Calculated results with some random noise added

{"compound": "Si", "space_group": "Fd-3m", "system": "migration of interstitial germanium, diamond-cubic, charge +2", "method": "approximate HSE06", "remark": "In r2SCAN, at the highest saddle, a mostly empty level lies below the host's valence edge, so the defect may not quite hold this charge there", "activation energy for migration (in all three dimensions) [eV]": 1.77}
{"compound": "wurtzite AlN", "system": "single Mg atom replacing Al and one Ca atom in place of a host Al atom side by side", "method": "approximate HSE06", "reaction energy gain for Ca_Al(-1) + Mg_Al(-1) → Ca_Al–Mg_Al(-2) [eV]": -0.59}
{"compound": "wurtzite GaN", "system": "nearest-neighbor pair of a V_Ga vacancy and a S_N substitution", "method": "approximate HSE06", "remark": "S_N–v_Ga can rearrange into a lower defect", "fixed-charge binding energy for S_N(+1) + v_Ga(-3) → S_N–v_Ga(-2) [eV]": 2.78}
{"compound": "HfO2", "space_group": "Pca21", "system": "Mg on Hf's site next to Ta on Hf's site", "method": "approximate HSE06", "-1/-2 level, VBM-referenced [eV]": 5}
{"compound": "rock-salt MgO", "system": "single F atom replacing O adjacent to F substituting for O", "method": "approximate HSE06", "transition level below conduction band (+2/0) [eV]": 0.43}
{"compound": "alpha-quartz GeO2", "space_group": "P3121", "system": "N occupying one O site as a nearest neighbour of the Al-on-Ge substitution", "method": "approximate HSE06", "binding energy for all-neutral constituents [eV]": 1.84}
{"compound": "4H-CSi", "system": "complex formed by a vanadium-for-silicon substitution and a fluorine-for-carbon substitution", "method": "approximate HSE06", "(2+/0) level relative to the valence band maximum [eV]": 2.11}
{"compound": "monoclinic ZrO2", "space_group": "P21/c", "system": "N atom occupying an O site", "method": "approximate HSE06", "+5/+4 ionization level above the VBM [eV]": 0.79}
{"compound": "alpha-quartz SiO2", "space_group": "P3221", "system": "substitutional As on the Si site in the first coordination shell of C occupying one O site", "method": "approximate HSE06", "remark": "As_Si–C_O can rearrange into a lower defect", "binding energy (positive if they attract) (Fermi level at mid-gap) [eV]": 2.72}
{"compound": "zinc-blende BAs", "system": "interstitial Ga atoms in charge state +1", "method": "approximate r2SCAN", "remark": "r2SCAN's barrier changed by -0.38 eV from the smaller supercell to the larger, so it may not be converged in the cell's size; In r2SCAN a form with the displaced host atom further from the guest, or the host further rearranged, lies up to 0.8 eV below the lowest compact form; The lowest form's or the saddle's largest moves, in the smaller cell and then in HSE06, add up to over 0.8 Å, so HSE06's value is less sure", "hopping barrier for long-range diffusion (in all three dimensions) [eV]": 1.11}
{"compound": "rutile SnO2", "system": "nearest-neighbor pair of indium replacing a tin atom and indium at a tin site", "method": "approximate HSE06", "+1/0 transition level relative to the CBM (downward) [eV]": 2.58}
{"compound": "zinc-blende GaAs", "system": "V_As vacancy paired with a vacancy on the Ga site", "method": "approximate HSE06", "remark": "v_As can rearrange into a lower defect; v_Ga can rearrange into a lower defect", "complex binding energy, v_As(+1) + v_Ga(-1) → v_As–v_Ga(0) [eV]": 2.42}
{"compound": "α-Al2O3", "space_group": "R-3c", "system": "Ge on Al's site next to N on O's site", "method": "approximate HSE06", "fixed-charge binding energy for Ge_Al(-1) + N_O(-1) → Ge_Al–N_O(-2) [eV]": -0.14}
{"compound": "TiO2", "space_group": "P42/mnm", "system": "Hf_Ti-V_Ti pair with charge -4, rutile", "method": "approximate r2SCAN", "hopping barrier for long-range diffusion (along [0 0 1]) [eV]": 2.07}
{"compound": "HfZrO4", "space_group": "Pc", "system": "La on Hf's site next to Mg on Hf's site, an ordered alloy", "method": "approximate HSE06", "ε(0/-1) above the valence band maximum [eV]": 1.34}
{"compound": "Cu2O", "space_group": "Pn-3m", "system": "Cl_O-V_O complex", "method": "approximate HSE06", "binding energy in the neutral charge state [eV]": 0.47}